Surrogate-model predictions

Task: estimate the ML-estimated HSE06 result for Be on Al's site next to interstitial vanadium (V, which isn't a vacancy) in θ-Al2O3 [C2/m] (remark: shallow levels aren't counted).
Answer: (+/0) thermodynamic transition level above the valence band edge 4.2 eV

Q: What does ML-estimated HSE06 give for an extra H atom between lattice sites directly beside a single Zn atom replacing Zr in baddeleyite (ZrO2) (remark: shallow levels aren't counted)?
A: The (+2/+1) level measured from the valence band maximum is 0.24 eV.

Task: estimate the ML-predicted HSE06 result for the Ba_Hf-La_Zr complex in HfZrO4 [Pc] (an ordered alloy) (remark: shallow levels aren't counted).
Answer: transition level for +2/+1 relative to the VBM 0.53 eV

Q: What does ML-HSE06 give for Au at a site normally held by C immediately neighbouring Al substituting for C in C [Fd-3m] (remark: shallow levels aren't counted)?
A: The energy of the 0/-1 transition above the valence band top is 2.44 eV.

Task: estimate the ML-predicted HSE06 result for an extra, interstitial N atom beside substitutional Cd on the Hf sublattice in monoclinic HfO2 (remark: shallow levels aren't counted).
Answer: thermodynamic -3/-5 level above the valence band 4.14 eV

Q: What does ML-HSE06 give for the In_Al-Li_Al complex in wurtzite AlN [P63mc] (remark: shallow levels aren't counted)?
A: The +1/0 thermodynamic level (from VBM) is 0.45 eV.

Q: What does ML-HSE06 give for Mn at a site normally held by Ga and a single P atom replacing Ga side by side in wurtzite GaN [P63mc] (remark: shallow levels aren't counted)?
A: The ε(+2/+1) − E_V is 0.74 eV.

Task: estimate the surrogate HSE06 result for one Se atom in place of a host Si atom next to one Fe atom in an interstitial position in Si-I (remark: shallow levels aren't counted).
Answer: (+2/+1) level measured from the valence band maximum 0.47 eV